# Estimates from a network trained on simulations for real and hypothetical materials

formula & functional & remark & threshold shift [V] \\
\hline
amorphous SiO$_{2}$–HfO$_{2}$ dielectric stack incorporating a layer of Lu–Mo–O with cation fractions of 75% Lu and 25% Mo & ML-r²SCAN & a learned potential made the glass; this method failed a lab check; the HfO2 is largely crystalline & -0.153 \\
amorphous SiO$_{2}$–HfO$_{2}$ dielectric stack incorporating a layer of Pb–Eu–O with cation fractions of 75% Pb and 25% Eu & ML-r²SCAN & a learned potential made the glass; this method failed a lab check; the HfO2 is largely crystalline & -0.800 \\
amorphous SiO$_{2}$–HfO$_{2}$ dielectric stack incorporating a layer of Ca–Pr–O with cation fractions of 75% Ca and 25% Pr & ML-r²SCAN & a learned potential made the glass; this method failed a lab check; the HfO2 is largely crystalline & -0.824 \\
amorphous SiO2/HfO2 with an oxide layer of 50% Tb and 50% Ge & ML-r²SCAN & a learned potential made the glass; this method failed a lab check; the HfO2 is largely crystalline & -0.211 \\
amorphous SiO2/HfO2 with an oxide layer of 50% Tc and 50% Lu & ML-r²SCAN & a learned potential made the glass; this method failed a lab check; the HfO2 is largely crystalline & -0.181 \\
amorphous SiO$_{2}$–HfO$_{2}$ dielectric stack incorporating a layer of V–Mo–O with cation fractions of 75% V and 25% Mo & ML-r²SCAN & a learned potential made the glass; this method failed a lab check; the HfO2 is largely crystalline & -0.239 \\
amorphous SiO$_{2}$–HfO$_{2}$ dielectric stack incorporating a layer of Th–V–O with cation fractions of 75% Th and 25% V & ML-r²SCAN & a learned potential made the glass; this method failed a lab check; the HfO2 is largely crystalline & -0.324 \\
amorphous SiO2/HfO2 with an oxide layer of 75% Mo and 25% Pb & ML-r²SCAN & a learned potential made the glass; this method failed a lab check; the HfO2 is largely crystalline & -0.473 \\